Estimates for ideal, clean interfaces

ScTaO4 (110)/ScAlO3 (100) junction; surrogate r2SCAN+rVV10; work of separation: 1.91 J/m²
P63/mmc MoSe2(0001) on Fm-3m RbI(100); surrogate r2SCAN+rVV10; work of separation: 0.24 J/m²